- Ba<sub>2</sub>O<sub>4</sub>Si (P2<sub>1</sub>/c): ML-DFT-r2SCAN low-frequency dielectric constant 15.5